Machine-learning estimates, not calculations

Within estimated r2SCAN+rVV10, Y2BiO2 (001) (I4/mmm) deposited on NaHF2 (01-12) (R-3m) (remark: this method failed a lab check: work of separation) is found to have a separation work of 1.2 J m-2.
PtIn2 (110) (Fm-3m) deposited on As (0001) (R-3m) was studied in estimated r2SCAN+rVV10, where its separation work equals 0.8 J m-2.
Within estimated r2SCAN+rVV10, Ce (111) bonded to Al2O3 (100) (β-gallia structure) (remark: this method failed a lab check: a work of adhesion's change between two substrates) is found to have an ideal work of separation (W_sep) of 1 J m-2.
Cu (111) (Fm-3m) deposited on LaCu2 (10-11) (P6/mmm) was studied in estimated r2SCAN+rVV10, where its separation work equals 2.6 J m-2.
PtTe (0001) (R-3m) deposited on ThOS (001) (P4/nmm) was studied in estimated r2SCAN+rVV10 (remark: this method failed a lab check: work of separation), where its separation work equals 0.3 J m-2.
Al (001) bonded to TaC (110) (rock salt type) was studied in estimated r2SCAN+rVV10 (remark: this method has passed no lab check, and failed one on pairs that react), where its ideal work of separation (W_sep) equals 3.5 J m-2.
NiS (11-20) (R3m) deposited on Nb2B3 (010) (Cmcm) was studied in estimated r2SCAN+rVV10, where its separation work equals 3.3 J m-2.
Th3N4 (0001) (R-3m) deposited on SiC2N4 (110) (Pn-3m) was studied in estimated r2SCAN+rVV10, where its separation work equals 0.6 J m-2.
Im-3m Na(111) on Cmcm CrB(010) was studied in estimated r2SCAN+rVV10, where its separation work equals 1.4 J m-2.
Within estimated r2SCAN+rVV10, CoSn (10-10) (P6/mmm) deposited on RbNdSe2 (10-11) (R-3m) (remark: this method failed a lab check: work of separation) is found to have a separation work of 0.8 J m-2.
Within estimated r2SCAN+rVV10, SrPd2 (110) (Fd-3m) deposited on NdPt2 (110) (Fd-3m) is found to have a separation work of 3.3 J m-2.
Within estimated r2SCAN+rVV10, Zr3Te (101) (I-4) deposited on ScAl3 (110) (Pm-3m) is found to have a separation work of 2.2 J m-2.
Within estimated r2SCAN+rVV10, BaCu2S2 (100) (Pnma) deposited on YF3 (010) (Pnma) is found to have a separation work of 0.9 J m-2.
Within estimated r2SCAN+rVV10, P63/mmc Ti3SiC2(0001) on P63/mcm Zr5Ge3(0001) is found to have a separation work of 3.8 J m-2.
Within estimated r2SCAN+rVV10, Cr5B3 (112) (I4/mcm) deposited on CuS (0001) (P6_3/mmc) is found to have a separation work of 3.5 J m-2.
Cr (100) (Im-3m) deposited on Dy (10-10) (P6_3/mmc) was studied in estimated r2SCAN+rVV10, where its separation work equals 2.6 J m-2.
Within estimated r2SCAN+rVV10, SnO2 (110) (P4_2/mnm) deposited on PbTe (111) (Fm-3m) is found to have a separation work of 0.6 J m-2.
Gd2BiO2 (101) (I4/mmm) deposited on ThNi2 (0001) (P6/mmm) was studied in estimated r2SCAN+rVV10, where its separation work equals 1.9 J m-2.
YZn (100) (Pm-3m) deposited on AcH2 (111) (Fm-3m) was studied in estimated r2SCAN+rVV10, where its separation work equals 1.7 J m-2.
P6/mmm LaCu2(10-10) on Pm-3m Fe4N(100) was studied in estimated r2SCAN+rVV10, where its separation work equals 3.6 J m-2.
Pm-3m Ni3Si(100) on Fddd TiGe2(010) was studied in estimated r2SCAN+rVV10, where its separation work equals 3.9 J m-2.
ThTe (100) (Pm-3m) deposited on CuSe2 (101) (Pnnm) was studied in estimated r2SCAN+rVV10, where its separation work equals 4.9 J m-2.
Within estimated r2SCAN+rVV10, P4/nmm SrHCl(001) on I41/amd HfSiO4(110) is found to have a separation work of 0.3 J m-2.
Within estimated r2SCAN+rVV10, Fm-3m La(110) on P42/mnm NiF2(110) (remark: this method failed a lab check: work of separation) is found to have a separation work of 1.1 J m-2.
Within estimated r2SCAN+rVV10, RuAl(110) on SiO2(100) (rutile structure) (remark: this method failed a lab check: a work of adhesion's change between two substrates) is found to have an ideal work of separation (W_sep) of 0.5 J m-2.
Within estimated r2SCAN+rVV10, Ag (111) (Fm-3m) deposited on ErMg (111) (Pm-3m) is found to have a separation work of 2.2 J m-2.
Within estimated r2SCAN+rVV10, Pmc21 ScAlN2(110) [wurtzite (10-10)] on Fm-3m AgBr(100) is found to have a separation work of 1.1 J m-2.
ScRh3 (110) (Pm-3m) deposited on AgBr (110) (Fm-3m) was studied in estimated r2SCAN+rVV10 (remark: this method failed a lab check: work of separation), where its separation work equals 2 J m-2.
CoAl (110) (Pm-3m) deposited on LaGa2 (10-11) (P6/mmm) was studied in estimated r2SCAN+rVV10, where its separation work equals 2.6 J m-2.
HoMg (110) (Pm-3m) deposited on LaAlO3 (10-14) (R-3c) was studied in estimated r2SCAN+rVV10 (remark: this method failed a lab check: work of separation), where its separation work equals 2.4 J m-2.
Within estimated r2SCAN+rVV10, Tl(0001) on ZrO2(210) (polar orthorhombic hafnia structure) (remark: this method failed a lab check: a work of adhesion's change between two substrates) is found to have an ideal work of separation (W_sep) of 0.6 J m-2.
R-3 CaPtF6(01-12) on Fd-3m Ge(110) was studied in estimated r2SCAN+rVV10, where its separation work equals 0.8 J m-2.